Machine-learning estimates, not calculations

crystal & symmetry & system & method & remark & result \\
\hline
monoclinic HfO$_2$ & P2$_1$/c & W–Cd defect pair ($\mathrm{W_{Hf}}$–$\mathrm{Cd_{Hf}}$) & surrogate HSE & shallow levels aren't counted & E(−2/−3) - E$_{VBM}$ 5.36 eV \\
α-Al$_2$O$_3$ & - & Cu–Te defect pair ($\mathrm{Cu_{i}}$–$\mathrm{Te_{O}}$) & ML-predicted HSE & - & E$_b$ (Fermi level at the conduction band minimum, isolated defects minus complex) 1.03 eV \\
C & Fd$\bar{3}$m & Cl–As defect pair ($\mathrm{Cl_{i}}$–$\mathrm{As_{C}}$) & surrogate HSE & - & E$_b$ ($\mathrm{As_{C}}$ (q = +1) + $\mathrm{Cl_{i}}$ (q = -1) ⇌ ($\mathrm{As_{C}}$–$\mathrm{Cl_{i}}$) (q = 0), isolated defects minus complex) 1.73 eV \\
HfZrO$_4$ & Pc & K–W defect pair ($\mathrm{K_{i}}$–$\mathrm{W_{Hf}}$), ordered alloy & ML-predicted HSE & - & E$_b$ ($\mathrm{W_{Hf}}$ (q = +2) + $\mathrm{K_{i}}$ (q = +1) ⇌ ($\mathrm{W_{Hf}}$–$\mathrm{K_{i}}$) (q = +3), isolated defects minus complex) 0.02 eV \\
beta-Si3N4 & P63/m & Ga on Si's site next to Ta on Si's site & estimated HSE & - & E$_b$ ($\mathrm{Ga_{Si}}$ (q = -1) + $\mathrm{Ta_{Si}}$ (q = +1) ⇌ ($\mathrm{Ga_{Si}}$–$\mathrm{Ta_{Si}}$) (q = 0), isolated defects minus complex) 0.66 eV \\
BN & F-43m & vacancy of N next to interstitial Ni & ML-estimated HSE & shallow levels aren't counted & E(+2/+1) - E$_{VBM}$ 1.63 eV \\
α-quartz SiO2 & P3221 & Be on Si's site next to O on Si's site & ML-HSE & shallow levels aren't counted & E(+2/+1) - E$_{VBM}$ 0.19 eV \\
bixbyite In$_2$O$_3$ & Ia$\bar{3}$ & Cr hopping between interstitial positions, 1+ charge state & ML-estimated HSE & - & migration barrier 0.79 eV \\
monoclinic ZrO2 & P21/c & C on O's site next to interstitial Be & ML-estimated HSE & - & E$_b$ ($\mathrm{C_{O}}$ (q = -2) + $\mathrm{Be_{i}}$ (q = 0) ⇌ ($\mathrm{C_{O}}$–$\mathrm{Be_{i}}$) (q = -2), isolated defects minus complex) 0.6 eV \\
beta-Ga$_2$O$_3$ & C2/m & Mo–In defect pair ($\mathrm{Mo_{Ga}}$–$\mathrm{In_{Ga}}$) & ML-predicted HSE & - & E$_b$ ($\mathrm{In_{Ga}}$ (q = 0) + $\mathrm{Mo_{Ga}}$ (q = 0) ⇌ ($\mathrm{In_{Ga}}$–$\mathrm{Mo_{Ga}}$) (q = 0), isolated defects minus complex) 0 eV \\
4H-SiC & P6$_3$mc & N–Cu defect pair ($\mathrm{N_{i}}$–$\mathrm{Cu_{i}}$) & estimated HSE & - & E$_b$ (neutral pair from neutral constituents, isolated defects minus complex) 2.46 eV \\
rutile GeO2 & P42/mnm & interstitial Cr next to interstitial Mn & ML-estimated HSE & shallow levels aren't counted & E$_{CBM}$ - E(+2/+1) 1.18 eV \\
wurtzite ZnO & P63mc & Sc on Zn's site next to interstitial C & ML-HSE & - & E$_b$ (Fermi level at the valence band maximum, isolated defects minus complex) -1.09 eV \\
wurtzite GaN & - & Ga–K defect pair ($\mathrm{Ga_{i}}$–$\mathrm{K_{Ga}}$) & surrogate HSE & - & E$_b$ ($\mathrm{K_{Ga}}$ (q = -1) + $\mathrm{Ga_{i}}$ (q = +3) ⇌ ($\mathrm{K_{Ga}}$–$\mathrm{Ga_{i}}$) (q = +2), isolated defects minus complex) 3.38 eV \\
MoS2 & P63/mmc & Ta migration by the interstitial mechanism, bulk 2H, charge +5 & ML-predicted r²SCAN & - & migration barrier 1.5 eV \\
zinc-blende ZnTe & F$\bar{4}$3m & diffusion of Zn-site Cu via Zn vacancies, 2- charge state & ML-r²SCAN & - & migration barrier 1.27 eV \\